Within ML-r²SCAN with hybrid band edges, the a-Sm₀.₆Hf₀.₄O₁.₇/4H-SiC heterojunction (remark: a learned potential made the glass; this method failed a lab check; 4f levels left out) is found to have an electron barrier of 0.23 eV.
the a-Ti₀.₇B₀.₃O₁.₈₅/GaN heterojunction was studied in ML-r²SCAN with hybrid band edges (remark: a learned potential made the glass; this method failed a lab check), where its electron barrier equals 0.98 eV.
the a-Cd₀.₇Hf₀.₃O₁.₃/1L-WS₂ heterojunction was studied in ML-r²SCAN with hybrid band edges (remark: a learned potential made the glass; this method failed a lab check), where its electron barrier equals 0.17 eV.
Within ML-r²SCAN with hybrid band edges, the a-Zr₀.₈Ga₀.₂O₁.₉/AlGaAs₂ heterojunction (remark: a learned potential made the glass; this method failed a lab check) is found to have an electron barrier of 0.82 eV.
the a-Ti₀.₆Ca₀.₄O₁.₆/1L-MoTe₂ heterojunction was studied in ML-r²SCAN with hybrid band edges (remark: a learned potential made the glass; this method failed a lab check), where its electron barrier equals 1.46 eV.
the a-Hf₀.₇Si₀.₃O₁.₂₂N₀.₅₂/Ge heterojunction was studied in ML-r²SCAN with hybrid band edges (remark: a learned potential made the glass; this method failed a lab check), where its electron barrier equals 2.35 eV.
the a-Ti₀.₇B₀.₃O₁.₈₅/InGaP₂ heterojunction was studied in ML-r²SCAN with hybrid band edges (remark: a learned potential made the glass; this method failed a lab check), where its electron barrier equals 0.90 eV.
amorphous Cd2Nb2O7 on GaN was studied in ML-r²SCAN with hybrid band edges (remark: a learned potential made the glass; this method failed a lab check), where its electron barrier equals 0.70 eV.
the a-Ga₀.₆Er₀.₄O₁.₀₉N₀.₂₇/1L-WSe₂ heterojunction was studied in ML-r²SCAN with hybrid band edges (remark: a learned potential made the glass; this method failed a lab check; 4f levels left out), where its electron barrier equals 0.94 eV.
Within ML-r²SCAN with hybrid band edges, amorphous Mg0.8Sc0.2O0.94N0.1 on GaN (remark: a learned potential made the glass; this method failed a lab check) is found to have an electron barrier of 0.88 eV.
Within ML-r²SCAN with hybrid band edges, the a-Sn₀.₇B₀.₃O₁.₃₅N₀.₃₄/4H-SiC heterojunction (remark: a learned potential made the glass; this method failed a lab check) is found to have an electron barrier of -0.93 eV.
Within ML-r²SCAN with hybrid band edges, amorphous Nb0.8Si0.2O2.4 on Ge (remark: a learned potential made the glass; this method failed a lab check) is found to have an electron barrier of 1.17 eV.
the a-Al₀.₅Er₀.₅O₁.₀₉N₀.₂₇/1L-WS₂ heterojunction was studied in ML-r²SCAN with hybrid band edges (remark: a learned potential made the glass; this method failed a lab check; 4f levels left out), where its electron barrier equals 2.47 eV.
Within ML-r²SCAN with hybrid band edges, the a-Zr₀.₆Si₀.₄O₂/In₂AsP heterojunction (remark: a learned potential made the glass; this method failed a lab check) is found to have an electron barrier of 3.20 eV.
Within ML-r²SCAN with hybrid band edges, the a-Al₂Hf₂O₇/InGaSb₂ heterojunction (remark: a learned potential made the glass; this method failed a lab check) is found to have an electron barrier of 3.15 eV.
the a-Zr₀.₈Ta₀.₂O₂.₁/1L-MoSe₂ heterojunction was studied in ML-r²SCAN with hybrid band edges (remark: a learned potential made the glass; this method failed a lab check), where its electron barrier equals 1.24 eV.
amorphous B0.7Ca0.3S1.35 on Ge was studied in ML-r²SCAN with hybrid band edges (remark: a learned potential made the glass; this method failed a lab check), where its electron barrier equals 2.56 eV.
Within ML-r²SCAN with hybrid band edges, after melting in r²SCAN, the a-Zr₀.₇Ti₀.₃O₂/Ga₂AsP heterojunction (remark: this method failed a lab check) is found to have an electron barrier of 0.70 eV.
Within ML-r²SCAN with hybrid band edges, the a-P₀.₇Mg₀.₃O₂.₀₅/1L-WS₂ heterojunction (remark: a learned potential made the glass; this method failed a lab check) is found to have an electron barrier of 2.79 eV.
Within ML-r²SCAN with hybrid band edges, the a-Zr₀.₈La₀.₂O₁.₉/1L-MoTe₂ heterojunction (remark: a learned potential made the glass; this method failed a lab check) is found to have an electron barrier of 1.88 eV.
amorphous Ta0.9Sc0.1O2.4 on Si was studied in ML-r²SCAN with hybrid band edges (remark: a learned potential made the glass; this method failed a lab check), where its electron barrier equals 0.68 eV.
Within ML-r²SCAN with hybrid band edges, amorphous Si0.9Al0.1O1.95 on Si3Ge (remark: a learned potential made the glass; this method failed a lab check) is found to have an electron barrier of 3.35 eV.
Within ML-r²SCAN with hybrid band edges, the a-NYO₃/Ga₂AsSb heterojunction (remark: a learned potential made the glass; this method failed a lab check) is found to have an electron barrier of 1.96 eV.
Within ML-r²SCAN with hybrid band edges, the a-Si₀.₅Eu₀.₅O₁.₅N₀.₁₇/4H-SiC heterojunction (remark: a learned potential made the glass; this method failed a lab check) is found to have an electron barrier of 1.23 eV.